NbN on c-BN(001) was studied in ML-r2SCAN with HSE06 band edges (remark: this method failed a lab check), where its electron barrier equals 3.68 eV.
CaO (100) covered by AlPO₄ (0001) was studied in ML-r2SCAN+rVV10 with HSE06 band edges, where its valence offset (film less substrate) equals -1.67 eV.
Within ML-r2SCAN+rVV10 with HSE06 band edges, Fm-3m ScS(100) on I-42d AgAlTe2(101), fit 2 (remark: this method failed a lab check) is found to have an electron barrier of 0.80 eV.
Bᵢ in PrSI (Pmmn, orthorhombic) was studied in an ML model of the study of a defect (r2SCAN+rVV10, against HSE06's band edges) (remark: further charges may be stable), where its defect's formation energy in mid-gap, under the growth that favours it equals 2.82 eV.